Neural-network predictions for possibly hypothetical materials (not first-principles results):

the junction between In₀.₃₁₂₅Al₀.₃₇₅Ga₀.₃₁₂₅As₀.₂₅Sb₀.₇₅ and InAs on a (110) InAs substrate was studied in ML-HSE06 + SOC (remark: this method failed a lab check), where its hole barrier from the first layer into the second equals 0.41 eV.
Within ML-HSE06 + SOC, the junction between In₀.₂₅Ga₀.₇₅As₀.₁₈₇₅Sb₀.₈₁₂₅ and GaAs₀.₁₈₇₅Sb₀.₈₁₂₅ on a (001) GaSb substrate (remark: this method failed a lab check) is found to have a hole barrier from the first layer into the second of -0.02 eV.
Within ML-HSE06 + SOC, the junction between Al₀.₁₈₇₅Ga₀.₈₁₂₅As₀.₅₆₂₅Sb₀.₄₃₇₅ and In₀.₀₆₂₅Al₀.₈₇₅Ga₀.₀₆₂₅As on a (001) GaAs substrate (remark: this method failed a lab check) is found to have a hole barrier from the first layer into the second of 1.00 eV.
Within ML-HSE06 + SOC, the junction between GaP and In₀.₁₂₅Al₀.₈₇₅As on a (001) AlAs₀.₃₇₅P₀.₆₂₅ substrate (remark: this method failed a lab check) is found to have a hole barrier from the first layer into the second of -0.07 eV.
Within ML-HSE06 + SOC, the junction between MgS₀.₄₃₇₅Se₀.₅₆₂₅ and AlAs₀.₆₂₅P₀.₃₇₅ on a (001) GaAs substrate (remark: this method failed a lab check) is found to have a hole barrier from the first layer into the second of -1.50 eV.
Si0.65625Ge0.34375/Si0.3125Ge0.6875 on Ge(001) was studied in ML-HSE06 + SOC (remark: this method failed a lab check), where its hole barrier from the first layer into the second equals -0.17 eV.
Al0.375Ga0.625As/In0.9375Ga0.0625As0.125P0.875 on In0.125Al0.875As(001) was studied in ML-HSE06 + SOC (remark: this method failed a lab check), where its hole barrier from the first layer into the second equals 0.09 eV.
GaAs0.4375Sb0.5625/InP on GaAs(001) was studied in ML-HSE06 + SOC (remark: this method failed a lab check), where its hole barrier from the first layer into the second equals 0.99 eV.
the junction between In₀.₆₈₇₅Al₀.₃₁₂₅As₀.₈₇₅Sb₀.₁₂₅ and In₀.₅₆₂₅Ga₀.₄₃₇₅As on a (001) In₀.₉₃₇₅Ga₀.₀₆₂₅P substrate was studied in ML-HSE06 + SOC (remark: this method failed a lab check), where its hole barrier from the first layer into the second equals 0.10 eV.
the junction between In₀.₁₂₅Al₀.₆₂₅Ga₀.₂₅As₀.₃₁₂₅Sb₀.₆₈₇₅ and In₀.₇₅Al₀.₂₅As on a (001) InP substrate was studied in ML-HSE06 + SOC (remark: this method failed a lab check), where its hole barrier from the first layer into the second equals 0.47 eV.
the junction between In₀.₆₂₅Al₀.₀₆₂₅Ga₀.₃₁₂₅As and In₀.₃₇₅Ga₀.₆₂₅As₀.₀₆₂₅P₀.₉₃₇₅ on a (001) GaAs substrate was studied in ML-HSE06 + SOC (remark: this method failed a lab check), where its hole barrier from the first layer into the second equals 0.59 eV.
InP/Al0.3125Ga0.6875As on In0.625Ga0.375P(001) was studied in ML-HSE06 + SOC (remark: this method failed a lab check), where its hole barrier from the first layer into the second equals -0.21 eV.